Values estimated by a neural network for possibly hypothetical materials.

[ML-r2SCAN+rVV10] Pb(111) on CdF2(111) (fluorite structure) (remark: this method failed a lab check): work of separation W_sep = 0.47 J/m^2
[ML-r2SCAN+rVV10] In(101) on W5Si3(101) (W5Si3 structure) (remark: this method failed a lab check): work of separation W_sep = 2.24 J/m^2
[ML-r2SCAN+rVV10] Zn(0001) on Y2Si2O7(111) (thortveitite structure) (remark: this method failed a lab check): work of separation W_sep = 0.57 J/m^2
[ML-r2SCAN+rVV10] gold (001) bonded to potassium chloride (110) (rock salt structure) (remark: this method failed a lab check): work of separation W_sep = 0.45 J/m^2